{"compound": "MoNaBr6", "space_group": "Pnma", "method": "ML-r²SCAN+U and HSE06", "clamped-ion dielectric permittivity ε(∞)": 5.14}